The ML-estimated lattice constant c of I41/amd Cs4Bi2Pd0.8Ag0.2F12 is generally given as 21.58 Angstrom.
IIRC the ML-estimated lattice constant c of W2Fe10Gd (I4/mmm, tetragonal) is around 2.611 Å.